## NiPd3Si4 (P21/m), (113) surface
an ML model of the study of adsorption in HSE06+D4 (starting from r2SCAN's structures) results
E_ads of CO (HSE06+D4): -0.89 eV

## Y10Sb2P14Pd25(010) surface (#69)
ML-r²SCAN results
ΔE_CH3* (r2SCAN): 0.30 eV